Estimated by a model fitted to DFT

compound, case, theory, "E_bind ((Mg(Si)–S(Si))⁰ from Mg(Si)²⁻ + S(Si)²⁺, positive = bound) [eV]"
4H-silicon carbide, pair made of silicon-site magnesium and silicon-site sulfur (Mg(Si)–S(Si)), estimated HSE06, 2.13